{"formula": "CsSrScS3", "sg": "P21/c", "case": "temp. 300 K", "xc": "ML-r²SCAN+rVV10", "kL (no isotope scattering) [W/m·K]": 1.3}
{"formula": "Ho5PdBi2", "sg": "Pnma", "xc": "ML-HSE06 hybrid DFT", "remark": "4f levels left out", "estimated band gap [eV]": 0.0}
{"formula": "Ba2Sr3SnO7", "sg": "R3", "case": "at 300 K", "xc": "ML-r2SCAN meta-GGA", "kL (no isotope scattering) [W/m·K]": 1.8}
{"formula": "Cd2Zn3Se5", "sg": "I-4m2", "xc": "ML-r2SCAN meta-GGA", "E_form [eV/atom]": -0.8}
{"formula": "AgNbO3/BaZr0.75Ge0.25O3 on PbSnO3(001)", "xc": "an ML model of a dielectric-dependent hybrid+SOC", "remark": "this method failed a lab check", "valence band lineup (AgNbO3 measured from BaZr0.75Ge0.25O3) [eV]": 1.1}
{"formula": "aluminum phosphide (AlP)", "sg": "F-43m", "case": "point defect O(P)", "xc": "ML-r²SCAN with HSE06 band edges", "remark": "further charges may be stable", "(1+/0) level relative to the valence band maximum [eV]": 1.4}
{"formula": "In(110) deposited on RbCaF3(100)", "xc": "ML-r²SCAN+rVV10 with HSE06 band edges", "remark": "this method failed a lab check", "φBn [eV]": 3.2}
{"formula": "Fe-B-C-Ta glass (17 at.% B, 7 at.% C and 5 at.% Ta, balance Fe)", "xc": "ML-r2SCAN meta-GGA", "remark": "a learned potential made the glass", "formation energy per atom [eV/atom]": 0.1}
{"formula": "amorphous In77As23 oxide", "xc": "ML-r2SCAN meta-GGA", "remark": "a learned potential made the glass", "dielectric constant κ (static)": 15}
{"formula": "La3YP2S9", "sg": "P21/m", "xc": "ML-r2SCAN meta-GGA", "direction-averaged phonon thermal conductivity of the isotopically pure crystal at 300 K from the Boltzmann transport equation with r2SCAN [W/m·K]": 1.5}
{"formula": "Ca", "sg": "Im-3m", "case": "dilute Mo solute", "xc": "ML-r2SCAN meta-GGA", "solution energy relative to the elemental solute [eV]": 1.8}
{"formula": "Li18In3GaN10", "sg": "P-1", "case": "(001) face", "xc": "ML-r2SCAN meta-GGA", "E_surf [J/m²]": 0.9}